Estimates, from a fitted model

For each compound: ML-estimated forbidden gap [electronvolts]; ML-estimated volume per atom [Å³]; ML-estimated static dielectric constant ε(0); ML-estimated bulk modulus B [GPa]
BaGaSe3 = 2.28, 29, 11.5, 33
CeIn3S5.4Se0.6 = 1.42, 23, 18.7, 56
Tl4In3ReS10 = 1.62, 26, 24.8, 26
O6RbSbTe = 2.92, 15.0, 9.7, 100
Y1.6Tb6.4CrO13Cl = 3.18, 14.4, 14.7, 140
BaFeSiS4 (Ama2, No. 40) = 1.89, 24, 10.7, 42
CsAl3Zn2O7 = 5.23, 13.7, 8.1, 90
Li2Pb3C3O9F2 = 4.42, 12.7, 23.0, 59
Pb11Se2I6O12 = 2.54, 23, 22.9, 39
V0.99Fe0.01O2 = 0.62, 10.1, 31.3, 200
K2SnAs1.94In0.06S6 = 1.91, 26, 15.3, 22
SnSi4H16I4O2Br2 = 3.57, 19.0, 5.7, 9
Fe2Mo(SrO2)6 = 1.84, 13.8, 22.2, 120
Li1.9Ca0.1ZrP2O8 = 6.00, 12.2, 9.4, 73
RbTm2Cu3Se5 = 1.69, 23, 13.3, 49
Cs2Gd4Cu4S9 = 2.00, 23, 14.4, 53